Estimates, from a fitted model

For each compound: ML-estimated elastic constant C12 [GPa]; ML-estimated Debye θ [kelvins]; ML-estimated bulk modulus [GPa]
CsH3Sr (Pm-3m, No. 221) = 7.8 227 18.5
Al0.64Fe0.16Co6.32W0.88 = 166 452 211
LaS6Sc6 = 43.3 405 96
AgF4Tb = 65 284 87
GeO (germanous oxide) (P6_3/mmc, No. 194) = 36.8 357 32.9
MoSi = 145 598 224
GeMgPt2 = 136 230 162
Au2IMn (Fm-3m, No. 225) = 55 111 56
CsZnF3 (cesium trifluorozincate) = 34.0 272 43.3
ErGa7Mn5 = 43.5 370 97
GaIr3 (Pm-3m, No. 221) = 242 275 289
In0.61Cu1.39 = 84 285 110
Eu0.05Ho0.95 = 25.6 179 39.2
CaF4K2 = 19.2 366 40.2
Ga0.76V0.24 = 86 427 108
Al0.72Co6.32Sn0.08W0.88 = 167 442 209
AgKO4Se = 30.7 219 34.3
B2CGdIr2 = 169 349 226
Ca0.081Mg0.069Mn0.19Al1.71Fe2.925Si3O12 = 113 699 179
HfAs0.097N0.873 = 122 410 246
F13K3Pd2Sr3 = 32.7 305 45.7
La0.02Ti0.98 = 81 387 100
CdNaO7SeTa = 44.6 324 61
Zn0.63Cu1.37O = 71 282 102
BeV = 77 659 146
Ir0.21Co0.79O2 (P4_2/mnm, No. 136) = 182 530 215
SeF6 (selenium(VI) fluoride) = 3.35 152 6.9
Ba0.4Sr0.6LiF3 = 41.4 424 73
Zn2Ge = 46.7 321 71
Mn29Si4Pr3B10 (P4/nmm) = 58 516 140
Co0.75Rh2.25O4 = 170 402 210
DyNi7.66Ga4.34 = 106 358 148